Machine-learning estimates, not calculations

Crystal  Theory  Remark  Interfacial work of separation [J/m^2]
P42/mnm TaO2(100) on R-3m HgIn(11-20)  ML-r²SCAN+rVV10  -  0.54
orthorhombic nickel monosilicide (001)/tetragonal CuBSe2(103) stack  ML-r²SCAN+rVV10  this method failed a lab check: work of separation  1.46
P3121 BaZnO2(01-12) on F-43m AlAs(110)  ML-r²SCAN+rVV10  -  1.5
cubic lanthanum hexaboride (111)/tetragonal yttrium phosphate (110) stack  ML-r²SCAN+rVV10  this method failed a lab check: work of separation  0.91
tetragonal Gd2BiO2(103)/tetragonal dititanium nitride (210) stack  ML-r²SCAN+rVV10  -  2.72
orthorhombic chromium tetraboride (001)/orthorhombic platinum tetrafluoride (100) stack  ML-r²SCAN+rVV10  this method failed a lab check: work of separation  2.83
hexagonal molybdenum monocarbide (10-10)/cubic gold(111) stack  ML-r²SCAN+rVV10  -  2.5
ruthenium(0001) on 4H-structured silicon carbide (10−10)  ML-r²SCAN+rVV10  this method failed its lab check  3.6
Pm-3m ZrIr3(111) on Fm-3m Co2FeAl(100)  ML-r²SCAN+rVV10  -  4.48
Pnnm CuSe2(001) on P63mc ZnO(10-10)  ML-r²SCAN+rVV10  this method failed a lab check: work of separation  0.77
Tl(0001) on Ni2B(101) (CuAl2 structure)  ML-r²SCAN+rVV10  this method has passed no lab check, and failed one on pairs that react  2.11
rhombohedral NaTmS2(10-14)/cubic strontium titanate (110) stack  ML-r²SCAN+rVV10  -  0.86